Approximate values from a learned model for materials that may not exist (not simulated directly)

Within ML-r²SCAN, BaAlZn2Sn intermetallic (Pmna) is found to have a cohesive energy of the solid of 2.70 eV per atom. Within ML-r²SCAN, CdCu2O3 (Pmmn) (at 300 K) is found to have a coherences' conductivity κC as a percentage of total lattice thermal conductivity of 3.2. Within ML-r²SCAN, Ho2TiZn7IrRh (Fddd) is found to have a real relative permittivity (n² − k²) at 633 nm of -1.8. Li6Be9Cu4Ru2 intermetallic (I4) was studied in ML-r²SCAN, where its magnetization M equals 0.000 μ_B/atom. Within ML-r2SCAN+rVV10, Cd3Hg9As2Se6S4 (Pmmn) is found to have a solar absorptance αs (opaque) of 69.7 %. The (001) surface plane of Nd6Zn4In3Ru6Pt2 (P4/mmm) was studied in ML-r²SCAN, where its mean of the two principal surface stresses (tension positive) equals 0.91 N/m. Y3ZrSe4 (Cmmm) was studied in ML-r²SCAN, where its L* equals 79.6. ScZr5Mo6 (Immm) was studied in ML-r²SCAN, where its imaginary part of the interband dielectric function at 3 eV equals 17.8. Mg2Cu4Bi3Ir3Pt3 (C2/m) was studied in ML-r²SCAN, where its reflectivity (633 nm) equals 59.2 %. V2CrSbPbO10 (Cm) was studied in ML-r2SCAN+U, where its incompressibility K equals 88 GPa. Within ML-r²SCAN, MoCo2Zn (P1) is found to have a spin-orbit-corrected cohesive energy E_coh of 4.04 eV per atom. the sodium chromium oxide Na2Cr4O13 (C2/m) was studied in ML-r2SCAN+SOC, where its spin splitting of the valence band equals 0.00 meV.